Machine-learning estimates, not calculations

β-silicon nitride in P6$_3$/m, substitutional Hf on the Si site next to the Na interstitial / ML-estimated HSE06 (remark: shallow levels aren't counted) / ε(2-/3-) − E$_v$ 5.62 eV
HfZrO4 in Pc, La on Zr's site next to interstitial Mn, an ordered alloy / ML-HSE06 (remark: shallow levels aren't counted) / ε(3-/4-) − E$_v$ 5.58 eV
alpha-quartz SiO2 in P3221, N on O's site next to interstitial Fe / ML-HSE06 (remark: shallow levels aren't counted) / ε(0/-) − E$_v$ 6.01 eV
corundum (alumina), substitutional N on the O site next to the Fe interstitial / surrogate HSE06 (remark: shallow levels aren't counted) / ε(3+/2+) − E$_v$ 0.85 eV
monoclinic hafnium oxide, substitutional Be on the Hf site next to substitutional Si on the Hf site / surrogate HSE06 (remark: shallow levels aren't counted) / ε(3-/4-) − E$_v$ 5.43 eV
hafnium silicate (HfSiO$_4$) in I4$_1$/amd, substitutional Y on the Si site next to the Fe interstitial / ML-estimated HSE06 (remark: shallow levels aren't counted) / ε(+/0) − E$_v$ 3.21 eV
c-boron nitride, substitutional Ge on the B site next to substitutional Sr on the B site / estimated HSE06 (remark: shallow levels aren't counted) / ε(2+/+) − E$_v$ 0.54 eV
4H-silicon carbide in P6$_3$mc, C antisite on the Si site next to the Mn interstitial / surrogate HSE06 (remark: shallow levels aren't counted) / ε(+/0) − E$_v$ 2.37 eV
C in Fd-3m, Lu on C's site next to a vacancy of C / ML-HSE06 (remark: shallow levels aren't counted) / ε(-/2-) − E$_v$ 3.67 eV
wurtzite aluminum nitride, substitutional Br on the N site next to substitutional Nb on the Al site / surrogate HSE06 (remark: shallow levels aren't counted) / ε(+/0) − E$_v$ 4.12 eV
bixbyite In2O3 in Ia-3, Ga on In's site next to interstitial vanadium (V, which isn't a vacancy) / ML-estimated HSE06 (remark: shallow levels aren't counted) / ε(3+/2+) − E$_v$ 2.05 eV
diamond cubic silicon in Fd$\bar{3}$m, substitutional Pd atom next to a substitutional Pt atom / ML-predicted HSE06 (remark: shallow levels aren't counted) / ε(0/-) − E$_v$ 0.83 eV